Q: What does ML-r2SCAN+U+rVV10 give for NaCoRuBr4Cl2 (space group C2)?
A: The hole effective mass is 3.5 m0.